At the ML-r²SCAN+rVV10 level, tetragonal Co2N2Sr (space group I4/mcm, no. 140) shows an E(lowest non-FM order) − E(FM) of -37 meV per magnetic atom.
At the ML-r²SCAN+U level, triclinic As2CaCo2O8 (space group P1, no. 1) shows an E(lowest non-FM order) − E(FM) of -6 meV per magnetic atom.
At the ML-r²SCAN level, orthorhombic B2Be2RuY (space group Pbam, no. 55) shows an E(lowest non-FM order) − E(FM) of 0 meV per magnetic atom.
At the ML-r²SCAN+rVV10 level, orthorhombic CuLaNi10Sn12 (space group Pmm2, no. 25) shows an E(lowest non-FM order) − E(FM) of 0 meV per magnetic atom.